Q: What does ML-r²SCAN give for a (001)-oriented surface of MoNi2Cu (#12)?
A: The work function is 4.80 eV.

Q: What does ML-r2SCAN+rVV10 give for the (10-11) surface of La3SeS3 (R-3)?
A: The work function is 3.42 eV.

Task: estimate the ML-r²SCAN result for the (102) surface of TbZr2Al3 (P4/mmm).
Answer: work function 3.74 eV

Task: estimate the ML-r²SCAN result for a (001)-oriented surface of LuNb2Mo2C4 (#8).
Answer: work function 3.56 eV

Task: estimate the ML-r²SCAN result for the (132) surface of NiRh2InC (Pmm2).
Answer: work function 4.69 eV

Q: What does ML-r²SCAN give for a (11-20)-oriented surface of ScRu2As2 (#164)?
A: The work function is 4.34 eV.

Q: What does ML-r²SCAN give for the (01-12) surface of HfMn2Ge2 (P-3)?
A: The work function is 4.35 eV.

Task: estimate the ML-r²SCAN result for the (11-20) surface of Ta4TiTeW10 (R3m).
Answer: work function 4.40 eV